* hexagonal LaRh3In2 [P6/mmm]: ML-r²SCAN B_0 131 GPa
* orthorhombic Al10Si8PtAu [Cmcm]: ML-r²SCAN ħω_p 3.00 eV
* orthorhombic Be4BO4N [Cmc21]: ML-HSE06 clamped-ion dielectric permittivity ε(∞) 3.19
* orthorhombic Sr2AgHfS5 [Cmc21], (010) surface: ML-r²SCAN DFT-r2SCAN adsorption energy of atomic oxygen 1.06 eV
* monoclinic SrTeSe2 [Pm], Br substituting for Se: ML-DD-RSH-CAM (remark: further charges may be stable) transition level ε(+1/0) measured from the VBM 0.96 eV
* LaCo2 [P21/c]: ML-r²SCAN+rVV10 estimated band gap 0.00 eV
* orthorhombic YFeOs [Cmcm]: ML-r²SCAN (remark: without LO-TO splitting) highest optical phonon frequency at Γ 265 cm-1
* trigonal Y4Mg3Mn2PdAu [P3m1]: ML-r²SCAN estimated band gap 0.00 eV